## 53SnO2-31WO3-16GeO2 glass (mol%)
ML-r²SCAN+rVV10 results
remark: a learned potential made the glass
elastic modulus (E): 75 GPa

## As2Te50Se48 glass
ML-r²SCAN+rVV10 results
remark: a learned potential made the glass
elastic modulus (E): 16.4 GPa

## 68.1In2O3·31.9SnO2 glass
ML-r²SCAN+rVV10 results
remark: a learned potential made the glass
elastic modulus (E): 112 GPa

## La0.82Ti0.09Si0.09O0.547N0.696 glass
ML-r²SCAN+rVV10 results
remark: a learned potential made the glass
elastic modulus (E): 76 GPa

## amorphous Co86Zn14 oxide
ML-r²SCAN+rVV10 results
remark: a learned potential made the glass
elastic modulus (E): 105 GPa

## 35.1In2O3-64.9HfO2 glass (mol%)
ML-r²SCAN+rVV10 results
remark: a learned potential made the glass
elastic modulus (E): 124 GPa

## Al0.49Hf0.46Si0.05O0.361N0.929 glass
ML-r²SCAN+rVV10 results
remark: a learned potential made the glass
elastic modulus (E): 182 GPa

## Si72N6H22 glass (2.311 g/cc)
ML-r²SCAN+rVV10 results
remark: a learned potential made the glass
elastic modulus (E): 103 GPa

## 81P2O5-11Y2O3-8Al2O3 glass (mol%)
ML-r²SCAN+rVV10 results
remark: a learned potential made the glass
elastic modulus (E): 57 GPa

## amorphous Si29As8Ga8Te55
ML-r²SCAN+rVV10 results
remark: a learned potential made the glass
elastic modulus (E): 21.9 GPa

## amorphous Al61Hf28Ta11 oxide
ML-r²SCAN+rVV10 results
remark: a learned potential made the glass
elastic modulus (E): 149 GPa

## 75.6SiO2-8.3B2O3-13.3TeO2-2.8Y2O3 glass (mol%)
ML-r²SCAN+rVV10 results
remark: a learned potential made the glass
elastic modulus (E): 53 GPa

## Si32C45N16H7 glass (2.512 g/cc)
ML-r²SCAN+rVV10 results
remark: a learned potential made the glass
elastic modulus (E): 206 GPa

## 86.4TiO2-13.6La2O3 glass (mol%)
ML-r²SCAN+rVV10 results
remark: a learned potential made the glass
elastic modulus (E): 110 GPa

## Si0.82Ca0.18O0.302N1.012 glass
ML-r²SCAN+rVV10 results
remark: a learned potential made the glass
elastic modulus (E): 173 GPa

## non-crystalline Ni59Si22Ti19
ML-r²SCAN results
remark: a learned potential made the glass; the modulus is about 15% above a fully relaxed glass's
elastic modulus (E): 144 GPa